Surrogate-model predictions

2H-MoS2, Nb_Mo–V_S complex by ML-estimated DFT-HSE06 => complex binding energy for E_F at midgap (positive = bound) 0.06 eV
GaAs, F_As–Li_Ga complex by ML-DFT-HSE06 => complex binding energy for F_As²⁺ + Li_Ga²⁻ -> (F_As–Li_Ga)⁰ (positive = bound) 2.32 eV
monoclinic HfO2, Y_Hf–Co_i complex by estimated DFT-HSE06 => complex binding energy for Y_Hf⁻ + Co_i³⁺ -> (Y_Hf–Co_i)²⁺ (positive = bound) 0.94 eV
4H-SiC (P6_3mc), Se_Si–V_C complex by estimated DFT-HSE06 => complex binding energy for neutral pair from neutral constituents (positive = bound) 3.7 eV
tetragonal ZrSiO4 (I4_1/amd), C_Zr–Zn_Si complex by ML-estimated DFT-HSE06 => complex binding energy for E_F at the VBM (positive = bound) 0.9 eV
hexagonal BN, Nb_B–Si_B complex by ML-predicted DFT-HSE06 => complex binding energy for E_F at the VBM (positive = bound) -1.42 eV
monoclinic ZrO2, Zn–vacancy pair moving on the Zr sublattice, charge state -6 by ML-predicted DFT-r2SCAN => migration barrier 2.1 eV
β-Ga2O3, C–vacancy pair moving on the O sublattice, charge state -2 by estimated DFT-HSE06 => migration barrier 3.65 eV
C54 TiSi2, interstitial F diffusion by ML-DFT-r2SCAN => migration barrier 0.9 eV
rutile GeO2, C_O–K_i complex by ML-estimated DFT-HSE06 => complex binding energy for E_F at the VBM (positive = bound) -1.43 eV
ZnSe, In_Zn–Re_Zn complex by ML-DFT-HSE06 (remark: shallow levels aren't counted) => ε(0/+) − E_v 2.01 eV
wurtzite GaN (P63mc), As on N's site next to Y on Ga's site by surrogate DFT-HSE06 => complex binding energy for As_N⁺ + Y_Ga⁰ + 3 h⁺ -> (As_N–Y_Ga)⁴⁺ (positive = bound) 0.01 eV
AlN, Mg_Al–Ta_Al complex by estimated DFT-HSE06 (remark: shallow levels aren't counted) => ε(0/+) − E_v 4.05 eV
cubic Y2O3 (Ia-3), Cl_O–Se_O complex by ML-estimated DFT-HSE06 (remark: shallow levels aren't counted) => ε(2+/3+) − E_v 1.23 eV
fluorite-type CaF2, interstitial Au diffusion, charge state +3 by surrogate DFT-HSE06 => migration barrier 2.24 eV
GaSb, F_i–Mn_i complex by surrogate DFT-HSE06 => complex binding energy for neutral pair from neutral constituents (positive = bound) 1.01 eV
β-Si3N4 (P63/m), O on N's site next to Re on Si's site by surrogate DFT-HSE06 => complex binding energy for O_N⁺ + Re_Si⁰ -> (O_N–Re_Si)⁺ (positive = bound) 0.57 eV
HfZrO4 (Pc), C on O's site next to Ti on Zr's site, an ordered alloy by ML-predicted DFT-HSE06 => complex binding energy for C_O²⁺ + Ti_Zr⁰ -> (C_O–Ti_Zr)²⁺ (positive = bound) 1.62 eV
CuAu-I ordered In0.5Ga0.5As, Mg_Ga–N_As complex, ordered mixed crystal by ML-DFT-HSE06 => complex binding energy for neutral pair from neutral constituents (positive = bound) 0.76 eV
cubic Sc2O3, W_Sc–Cu_i complex by surrogate DFT-HSE06 (remark: shallow levels aren't counted) => ε(3+/4+) − E_v 1.99 eV
Ge, interstitial P diffusion, charge state -1 by surrogate DFT-HSE06 => migration barrier 0.67 eV
cubic BAs (F-43m), Ca on B's site next to interstitial Li by ML-DFT-HSE06 => complex binding energy for neutral pair from neutral constituents (positive = bound) 2.37 eV
α-quartz SiO2 (P3221), vacancy of Si next to interstitial K by ML-estimated DFT-HSE06 (remark: shallow levels aren't counted) => ε(2-/-) − E_v 4.85 eV
rhombohedral LaAlO3 (R-3c), Zn on La's site next to Zn on La's site by ML-DFT-HSE06 (remark: shallow levels aren't counted) => ε(0/+) − E_v 0.45 eV
2H-WS2 (P63/mmc), Y on W's site next to interstitial H by surrogate DFT-HSE06 (remark: shallow levels aren't counted) => E_c − ε(-/0) 1.23 eV
monoclinic InGaZnO4 (P2/m), As_In–As_O complex, ordered mixed crystal by estimated DFT-HSE06 => complex binding energy for As_In²⁺ + As_O⁻ -> (As_In–As_O)⁺ (positive = bound) 1.75 eV
wurtzite ZnO (P63mc), Ga on O's site next to a vacancy of O by ML-estimated DFT-HSE06 (remark: shallow levels aren't counted) => E_c − ε(+/3+) 1.53 eV
hafnon (HfSiO4), F_O–Be_i complex by surrogate DFT-HSE06 (remark: shallow levels aren't counted) => ε(+/3+) − E_v 4.03 eV
diamond-cubic C, O–vacancy pair moving on the C sublattice, charge state -2 by ML-DFT-r2SCAN => migration barrier 6.17 eV
sinoite (Si2N2O), B_Si–F_i complex by ML-DFT-HSE06 => complex binding energy for neutral pair from neutral constituents (positive = bound) 1.95 eV
zinc-blende Si0.5Ge0.5, Ga_Si–Mg_Ge complex, ordered mixed crystal by ML-DFT-HSE06 => complex binding energy for Ga_Si⁻ + Mg_Ge²⁻ -> (Ga_Si–Mg_Ge)³⁻ (positive = bound) -0.98 eV
ZnTe (F-43m), W migration by the vacancy mechanism, zinc-blende, on Zn's site, paired with a vacancy of Zn, charge +2 by ML-estimated DFT-r2SCAN => migration barrier 1.82 eV